Estimates, from a fitted model

Columns: ML-estimated bulk modulus [GPa]; ML-estimated modulus of elasticity [gigapascals]; ML-estimated Knoop hardness [GPa]; ML-estimated room-temperature thermal conductivity [W m⁻¹ K⁻¹]; ML-estimated heat of formation [eV/atom]
Pb2LaTaO6 is 100 120 4.44 1.12 -2.53
Sb2TeI is 32 33 0.76 0.74 -0.16
hafnium ruthenium phosphide (HfRu4P12) is 180 260 11.8 6.5 -0.64
B4Ir is 280 380 24.6 30.2 -0.18
cadmium nitride (CdN2) is 67 74 3.80 6.4 0.29
Ti-V compound Ti0.8V0.2 is 110 90 2.63 14.0 0.00
MnS2O6 is 32 45 3.10 2.98 -1.63
MnCu2Sr2Se2O2 is 68 90 3.09 1.88 -1.73
Ti-V compound Ti0.86V0.14 is 100 110 2.37 13.8 0.01
RbPr(FeAs)4 is 62 90 4.52 2.25 -0.54
Rb3KMo2O8 [P-3m1] is 27 31 1.56 1.40 -2.22
ScFe4P12 is 150 280 11.4 9.5 -0.56
PtMnO2 is 190 170 7.5 71 -1.38
barium strontium zinc antimonide (BaSrZnSb2) is 37 52 2.39 0.96 -0.94
CeP2 is 79 120 6.0 2.96 -1.23
cesium yttrium zinc hydride (Cs4YZnH9) is 16 27 1.93 0.97 -0.40